Machine-learning estimates for possibly hypothetical materials

At the ML-HSE level, TaNbP2O6 (R3) shows a high-frequency relative permittivity of 5.06. According to ML-r2SCAN+U and HSE06, RbMn3AlO8 (Cm) has a high-frequency relative permittivity of 4.79. At the ML-r²SCAN level, Li7F8 (C2/m) shows a high-frequency relative permittivity of 2.13. According to ML-HSE, Ca2YNbO6 (P21/c) has a high-frequency relative permittivity of 4.01.